Compound & Space group & Functional & Birefringence \\
\hline
Ba2 Er6 S11 Se1 Te1 & P2_1 & ML-r2SCAN and r2SCAN+rVV10 & 0.204 \\
ErSeI & Pmmn & ML-HSE06 & 0.242 \\
cadmium chloride (CdCl$_{2}$) & P321 & ML-HSE06 & 0.042 \\
Cs$_{2}$SrCd$_{2}$As$_{2}$S$_{10}$ & C2/m & ML-r2SCAN and r2SCAN+rVV10 & 0.151 \\
RbInZnF$_{6}$ & Imma & ML-PBE0, of the electrons alone, at long wavelengths & 0.013 \\
Al$_{2}$WO$_{6}$ & Pnnm & ML-HSE06 & 0.201 \\
ordered Hg$_{0.25}$Zn$_{0.75}$Te & Pmn2$_{1}$ & ML-r2SCAN and r2SCAN+rVV10 & 0.041 \\
Li$_{2}$BeGeS$_{4}$ & I$\bar{4}$2m & ML-r2SCAN & 0.079 \\
K2SiO3 & Ibca & ML-r2SCAN & 0.015 \\
CrGe$_{2}$SO$_{8}$ & P2$_{1}$/c & ML-HSE06 & 0.074 \\
MgNi$_{2}$TeO$_{6}$ & P2$_{1}$/c & ML-r2SCAN+U and HSE06 & 0.050 \\
AgGaMo2Se6 & P-31c & ML-r2SCAN and r2SCAN+rVV10 & 1.107 \\
Cs$_{3}$CrO$_{4}$ & C2 & ML-PBEsol+U, of the electrons alone, at long wavelengths & 0.036 \\
Ra$_{5}$(LaO$_{3}$)$_{3}$Cl & C222$_{1}$ & ML-HSE06 & 0.015 \\
Sr$_{3}$InN$_{3}$ & P6$_{3}$/m & ML-r2SCAN & 0.492 \\
sodium yttrium oxide (NaYO$_{2}$) & I4$_{1}$/amd & ML-HSE06 & 0.029 \\
Ga$_{2}$GeSe$_{6}$ & C2/c & ML-HSE06 & 0.304 \\
YAgO2 & R-3m & ML-r2SCAN & 0.063 \\
CoGa$_{2}$V$_{2}$(PO$_{4}$)$_{6}$ & R$\bar{3}$ & ML-r2SCAN+U and HSE06 & 0.027 \\
Ba$_{3}$SrSi$_{2}$O$_{8}$ & P$\bar{3}$m1 & ML-HSE06 & 0.035 \\
SrGd$_{2}$Se$_{4}$ & I$\bar{4}$2d & ML-HSE06, of the electrons alone, at long wavelengths & 0.019 \\
Gd2Si2O7 & C2/m & ML-r2SCAN and HSE06 & 0.056 \\
Ca$_{3}$Mn$_{3}$P$_{4}$ & P2$_{1}$ & ML-r2SCAN and PBEsol+U & 0.156 \\
Sr$_{3}$Al$_{6}$V$_{2}$Mo$_{9}$O$_{39}$ & P$\bar{1}$ & ML-HSE06, on the structure from r2SCAN+U, of the electrons alone, at long wavelengths & 0.119 \\